Tb3Er2AgSe8 (space group F-43m) / ML-r2SCAN meta-GGA / Eb (hole polaron): 47 meV
triclinic Sr2P2TeO9 (space group No. 2) / ML-r2SCAN meta-GGA / energy of the next conduction band above the lowest one: 0.5 eV
monoclinic AgInTeSe (space group No. 9) / ML-HSE06 hybrid DFT / predicted lowest direct energy gap with spin–orbit effects: 0.8 eV
orthorhombic MnSc2SO8 (space group No. 65) / ML-r2SCAN+U shifted to the HSE06 gap / nc(589 nm): 2.3
rhombohedral Ba6Y2W3O18 (space group No. 166), at 300 K / ML-r2SCAN meta-GGA / median phonon mean free path for heat conduction: 7 nm
rhombohedral Zn2InCr3Te8(01-12) (space group No. 166) / ML-r2SCAN+rVV10 / directionally averaged tensile surface stress: 0.4 N/m
Ca2LaKCl8 (space group I4/mmm), at 300 K / ML-r2SCAN meta-GGA / median phonon mean free path for heat conduction: 9 nm
orthorhombic Ni6Ag2Au (space group No. 69) / ML-r2SCAN meta-GGA / 400–700 nm absorption cross section per volume of a sphere in water in the small-particle limit: 19 μm²/μm³
tetragonal Sr4Zr3V6TcO27 (space group No. 119) / ML-r2SCAN meta-GGA / maximum shear piezoelectric charge constant: 2.5 pC/N
tetragonal SrAs (space group No. 107) / ML-r2SCAN meta-GGA / energy width ΔE of the hyperbolic window: 0.57 eV
monoclinic SrGa2P2(101) (space group No. 10), from the bulk band edges / ML-r2SCAN meta-GGA / electron affinity (EA): 2.4 eV
trigonal Ga2Gd4O9 (space group No. 165), v_O^{0} defect / ML-r2SCAN+rVV10 / change in net spin moment caused by a single vacancy: 0.00 μ_B
triclinic Na2LiTa4ReO15 (space group No. 2) / ML-r2SCAN shifted to the HSE06 gap / νd: 18
orthorhombic Er3Pt (space group No. 62) / ML-r2SCAN meta-GGA (remark: 4f levels left out) / predicted band gap in the presence of spin-orbit coupling: 0.0 eV
tetragonal MgW (space group No. 139) / ML-r2SCAN meta-GGA / ρ × λ (best axis): 12 ×10⁻¹⁶ Ω m²
tetragonal Fr3PdF5 (space group No. 127) / ML-r2SCAN shifted to the HSE06 gap / absorption threshold for vertical transitions at α = 1 μm⁻¹: 4.9 eV